Estimates, from a fitted model

Columns: ML-estimated highest zone-centre phonon frequency [wavenumbers]; ML-estimated bulk modulus K [GPa]; ML-estimated rigidity modulus [GPa]
Br4 Ca1 N2 O8 = 1464 18.5 8.6
Sm2Tm3Nb3As2O20 = 879 154 60
Fe1 Li2 O12 P4 = 1267 61 38.1
Na1 O6 Te1 V1 = 891 62 36.2
LiO6 = 1393 15.4 12.4
Ba1 Fe1 O1 S1 = 584 63 29.7
Al6 O12 Y1 = 862 219 118
Fe3 Ga4 O12 Tb1 = 731 210 84